## amorphous SiO₂–HfO₂ dielectric stack incorporating a layer of Al–Ra–O with cation fractions of 50% Al and 50% Ra
ML-r²SCAN results
remark: a learned potential made the glass; this method failed a lab check; the HfO2 is largely crystalline
threshold shift: -0.61 V

## amorphous SiO₂–HfO₂ dielectric stack incorporating a layer of Po–Sc–O with cation fractions of 50% Po and 50% Sc
ML-r²SCAN results
remark: a learned potential made the glass; this method failed a lab check; the HfO2 is largely crystalline
threshold shift: -0.68 V

## a-SiO₂/(V,Y)Ox/a-HfO₂ (interlayer with V:Y = 50:50 and 3.6×10¹⁴ cations cm⁻²)
ML-r²SCAN results
remark: a learned potential made the glass; this method failed a lab check; the HfO2 is largely crystalline
threshold shift: -0.24 V

## amorphous SiO2/HfO2 with an oxide layer of 75% V and 25% In
ML-r²SCAN results
remark: a learned potential made the glass; this method failed a lab check; the HfO2 is largely crystalline
threshold shift: -0.18 V

## amorphous SiO2/HfO2 with an oxide layer of 75% Cs and 25% Te
ML-r²SCAN results
remark: a learned potential made the glass; this method failed a lab check; the HfO2 is largely crystalline
threshold shift: -1.83 V

## amorphous SiO2/HfO2 with an oxide layer of 75% Zr and 25% V
ML-r²SCAN results
remark: a learned potential made the glass; this method failed a lab check; the HfO2 is largely crystalline
threshold shift: -0.14 V

## amorphous SiO₂–HfO₂ dielectric stack incorporating a layer of Ta–Lu–O with cation fractions of 75% Ta and 25% Lu
ML-r²SCAN results
remark: a learned potential made the glass; this method failed a lab check; the HfO2 is largely crystalline
threshold shift: -0.08 V

## amorphous SiO₂–HfO₂ dielectric stack incorporating a layer of Na–P–O with cation fractions of 75% Na and 25% P
ML-r²SCAN results
remark: a learned potential made the glass; this method failed a lab check; the HfO2 is largely crystalline
threshold shift: -1.28 V

## amorphous SiO₂–HfO₂ dielectric stack incorporating a layer of C–Gd–O with cation fractions of 50% C and 50% Gd
ML-r²SCAN results
remark: a learned potential made the glass; this method failed a lab check; the HfO2 is largely crystalline
threshold shift: -0.48 V

## amorphous SiO₂–HfO₂ dielectric stack incorporating a layer of Tc–Y–O with cation fractions of 50% Tc and 50% Y
ML-r²SCAN results
remark: a learned potential made the glass; this method failed a lab check; the HfO2 is largely crystalline
threshold shift: -0.30 V

## amorphous SiO₂–HfO₂ dielectric stack incorporating a layer of Ba–Te–O with cation fractions of 50% Ba and 50% Te
ML-r²SCAN results
remark: a learned potential made the glass; this method failed a lab check; the HfO2 is largely crystalline
threshold shift: -1.04 V

## amorphous SiO₂–HfO₂ dielectric stack incorporating a layer of Ba–Hg–O with cation fractions of 75% Ba and 25% Hg
ML-r²SCAN results
remark: a learned potential made the glass; this method failed a lab check; the HfO2 is largely crystalline
threshold shift: -1.32 V

## amorphous SiO2/HfO2 with an oxide layer of 75% Gd and 25% Ti
ML-r²SCAN results
remark: a learned potential made the glass; this method failed a lab check; the HfO2 is largely crystalline
threshold shift: -0.32 V

## amorphous SiO₂–HfO₂ dielectric stack incorporating a layer of Sr–Na–O with cation fractions of 50% Sr and 50% Na
ML-r²SCAN results
remark: a learned potential made the glass; this method failed a lab check; the HfO2 is largely crystalline
threshold shift: -1.42 V

## amorphous SiO2/HfO2 with an oxide layer of 50% In and 50% Y
ML-r²SCAN results
remark: a learned potential made the glass; this method failed a lab check; the HfO2 is largely crystalline
threshold shift: -0.26 V

## amorphous SiO₂–HfO₂ dielectric stack incorporating a layer of Rb–Li–O with cation fractions of 50% Rb and 50% Li
ML-r²SCAN results
remark: a learned potential made the glass; this method failed a lab check; the HfO2 is largely crystalline
threshold shift: -1.65 V